Rough figures, taken from calculations and perturbed at random.

We report the approximate HSE06 maximum saddle-point energy of jumps in which the solute moves for Te-vacancy-assisted migration of Te-site Se in zinc-blende ZnTe (F4̄3m, cubic, q=+2) as about 1.3 eV.
The short answer is that the approximate HSE06 maximum saddle-point energy of jumps in which the solute moves for Al-vacancy-assisted migration of Al-site Zr in wurtzite AlN (P6₃mc, hexagonal, q=-2) is about 0.9 eV.
For reference, the approximate r2SCAN maximum saddle-point energy of jumps in which the solute moves for Zn-vacancy-assisted migration of Zn-site Mg in zinc-blende ZnS (F4̄3m, cubic, q=-2) is about 0.34 eV.
For As-vacancy-assisted migration of As-site S in zinc-blende GaAs (F4̄3m, cubic, q=+2) (remark: The guest and the vacancy have formal charges of one sign, so they may repel, and be kept together only by the definition), the maximum saddle-point energy of jumps in which the solute moves expected from approximate r2SCAN is about 1.68 eV.
If approximate r2SCAN is used for Mo-vacancy-assisted migration of Mo-site W in bcc Mo (Im3̄m, cubic), the resulting maximum saddle-point energy of jumps in which the solute moves is about 2.32 eV.
For Ti-vacancy-assisted migration of Ti-site Au in hcp Ti (P6₃/mmc, hexagonal), the maximum saddle-point energy of jumps in which the solute moves at the approximate r2SCAN level of theory is about 0.75 eV.
For In-vacancy-assisted migration of In-site Zn in bixbyite In₂O₃ (Ia3̄, cubic, q=-4) (remark: The guest and the vacancy have formal charges of one sign, so they may repel, and be kept together only by the definition), we find the approximate HSE06 maximum saddle-point energy of jumps in which the solute moves to be about 1.7 eV.
In the approximate HSE06 description of F migration by the vacancy mechanism in LiTaO3 (R3c, rhombohedral, on O's site, paired with a vacancy of O, charge +1), the maximum saddle-point energy of jumps in which the solute moves is 1.9 eV.
At the approximate r2SCAN level, the maximum saddle-point energy of jumps in which the solute moves for O-vacancy-assisted migration of O-site N in bixbyite Sc₂O₃ (Ia3̄, cubic, q=+1) is about 1.7 eV.
With approximate HSE06, the maximum saddle-point energy of jumps in which the solute moves for Cl migration by the vacancy mechanism in Sc2O3 (Ia-3, bixbyite, on O's site, paired with a vacancy of O, charge +1) (remark: At the lowest form or the saddle a carrier is only weakly bound, and spreads over much of the supercell) is 1.90 eV.
